Machine-learning estimates, not calculations

formula & system & functional & result \\
\hline
hexagonal GaN & vacancy-P pair (V_N–P_Ga) & ML-HSE & binding energy (energy cost of separating the pair) for P_Ga^{••} + V_N^{•} ⇌ (P_Ga-V_N)^{•••} -0.97 eV \\
α-quartz SiO2 & Si-Cu pair (Si_i–Cu_i) & ML-estimated HSE & binding energy (energy cost of separating the pair) for Cu_i^{•} + Si_i′ ⇌ (Cu_i-Si_i)^{×} 2.81 eV \\